Machine-learning estimates, not calculations

| crystal | case | theory | remark | result |
|---|---|---|---|---|
| wurtzite GaN | one O atom in place of a host N atom and Be at an interstitial site side by side | ML-estimated HSE06 | shallow levels aren't counted | +3/+1 ionization level above the VBM 2.56 eV |
| low quartz (SiO2) | Se_O-O_i complex | estimated HSE06 | shallow levels aren't counted | +1/0 level relative to the VBM 2.3 eV |